Learned estimates of DFT results.

We ran ML-r2SCAN meta-GGA on the (112) surface of K2Ba2TaVSn2O12 [P4/nmm] and found that its ionization potential is 5.50 eV.

We ran ML-r²SCAN+rVV10 on a (20-1)-oriented CaLaYPo4 surface [Cm] and found that its ionization potential is 4.86 eV.

When a (110)-oriented Ca2P2O7 surface [C2/m] is calculated with ML-r²SCAN+U, the ionization potential is 6.63 eV.

We ran ML-r2SCAN meta-GGA on a (0001)-oriented Na25Bi3O18 surface [P-3] and found that its ionization potential is 2.50 eV.

We ran ML-r²SCAN+rVV10 on a (10-10)-oriented Rb3Bi surface [P63/mmc] and found that its ionization potential is 2.22 eV.

When a (10-10)-oriented GaN surface [P63mc] is calculated with ML-r2SCAN meta-GGA, the ionization potential is 5.79 eV.

When the (0001) surface of La3ScAl2O9 [P-3m1] is calculated with ML-r²SCAN+rVV10, the ionization potential is 5.17 eV.

When a (10-1)-oriented Li4SeO5 surface [C2/c] is calculated with ML-r2SCAN meta-GGA, the ionization potential is 6.08 eV.